However they are worded, all statements below give machine-learned estimates of the named method's results, not calculations or measurements. Some random noise has been added.

In ML-r2SCAN, the interfacial work of separation (both surfaces relaxed, impurity retained by the one that binds it more strongly) associated with a layer of Ir(001) on a substrate of TiO2-ended cubic perovskite-type BaTiO3(001) with an amount of Mn equivalent to 0.44 ML sandwiched between them (remark: not checked against measurements) is 2.23 J/m2.
Applied to an interface holding 1.62 ML of B between La(111) and VB(101) (CrB structure) (remark: this method has passed no lab check, and failed one on pairs that react), ML-r2SCAN+rVV10 gives the film-substrate work of separation (including relaxation, with the impurity remaining on the surface where it is more stable) as 3.5 J/m².
Going by ML-r2SCAN+rVV10, the work of separation (relaxed separated slabs minus the joined interface, per unit area, with the impurity on its preferred side) for Rh(111) on BeAl2O4(100) (olivine structure) with Al at an areal density of 13.5 nm^-2 where the two meet (remark: this method failed a lab check: a work of adhesion's change between two substrates) should be 1.8 J/m².
ML-r2SCAN predicts the relaxed work of adhesion for tetragonal zirconia-type HfO2(101) covered first with 3/4 ML of Cl and then with Ni(001) (remark: not checked against measurements) to be 0.1 J/m².
Density functional theory with ML-r2SCAN+rVV10 puts the relaxed work of separation (cost per unit area of detaching the film, with the impurity on the more favourable face) for the Au(111)/O-ended delafossite-type PtCoO2(0001) stack with 8.3 atoms of S per square nanometre between the layers (remark: this method has passed no lab check, and failed one on pairs that react) at about 1.28 J/m².
The work of separation (relaxed, with the impurity staying on whichever surface gives the lower energy) obtained with ML-r2SCAN for Cu(001) deposited over C at a coverage of 0.62 ML on rock salt-type ZrN(001) (remark: not checked against measurements) is about 1.3 J/m2.
Method: ML-r2SCAN; property: relaxed separation work (lower of the values for leaving the impurity on the film or on the substrate); structure: the TiN(001)/fluorite-type CaF2(110) junction incorporating a sheet density of 1.3e15 B atoms per cm² (remark: not checked against measurements); value: about 0.86 J/m².
For the Rh(001)/X1 oxyorthosilicate-type La2SiO5(-101) junction incorporating 2/3 ML of C (remark: not checked against measurements), the relaxed adhesion energy (work per area to split the interface, minimized over which surface keeps the impurity) at the ML-r2SCAN level of theory is about 0.4 J/m2.
